| compound | symmetry | case | theory | surface energy per unit area [J/m²] |
|---|---|---|---|---|
| Be5Al3Si2B2 | P-43m | (100) surface | ML-DFT-r2SCAN | 1.38 |
| ordered W₀.₇₅Mo₀.₂₅Se₁.₅S₀.₅(101̄1) slab | No. 156 | - | ML-r2SCAN+rVV10 | 1.36 |
| SiIF₃(201̄) slab | No. 4 | - | ML-r2SCAN+rVV10 | 0.11 |
| intermetallic Au₅Co₈(100) slab | No. 217 | - | ML-DFT-r2SCAN | 1.37 |
| Ti₂V₄C₅ (titanium vanadium carbide) | No. 10 | (111)-oriented surface | ML-DFT-r2SCAN | 1.99 |
| YSc₃S₆ (yttrium scandium sulfide) | No. 148 | (112̄0)-oriented surface | ML-r2SCAN+rVV10 | 0.81 |
| intermetallic VCu(100) slab | No. 11 | - | ML-DFT-r2SCAN | 2.13 |
| BeNiAs₂O₇(010) slab | No. 1 | - | ML-DFT-r2SCAN | 0.73 |
| AgGaSe₂ (silver gallium selenide) | No. 14 | (100)-oriented surface | ML-DFT-r2SCAN | 0.17 |
| Sc3Ni2Os4 | C2/m | (20-1) surface | ML-DFT-r2SCAN | 2.19 |
| intermetallic MoPd₆Al(111) slab | No. 123 | - | ML-DFT-r2SCAN | 1.82 |
| intermetallic VPdPt₂(110) slab | No. 123 | - | ML-DFT-r2SCAN | 2.11 |
| Ba₃Ge₂Sb₂(011) slab | No. 71 | - | ML-r2SCAN+rVV10 | 0.54 |
| K6ZnO4 | P63mc | (11-20) surface | ML-DFT-r2SCAN | 0.35 |
| Ag₂PdCl₄ (silver palladium chloride) | No. 130 | (001)-oriented surface | ML-DFT-r2SCAN | 0.18 |
| SrFe9Si4 | I4/mcm | (110) surface | ML-DFT-r2SCAN | 1.86 |
| CuLu2O4 | Fd-3m | (100) surface | ML-r2SCAN+rVV10 | 1.17 |
| BCuGa(112̄4) slab | No. 194 | - | ML-DFT-r2SCAN | 1.01 |
| LiCd₃Se₄ (lithium cadmium selenide) | No. 139 | (101)-oriented surface | ML-RPBE | 0.17 |
| Mg₃CrN₃ (magnesium chromium nitride) | No. 194 | (0001)-oriented surface | ML-DFT-r2SCAN | 1.15 |
| Cd₉Cu₂Mn₂As₂Te₁₀(110) slab | No. 115 | - | ML-r2SCAN+rVV10 | 0.47 |
| W₂MnB₂ (tungsten manganese boride) | No. 71 | (101)-oriented surface | ML-DFT-r2SCAN | 3.43 |
| intermetallic Pd₇CuAu₄(11̄2) slab | No. 2 | - | ML-DFT-r2SCAN | 1.31 |
| CsPa₃O₈ (cesium protactinium oxide) | No. 11 | (001)-oriented surface | ML-r2SCAN+rVV10 | 0.47 |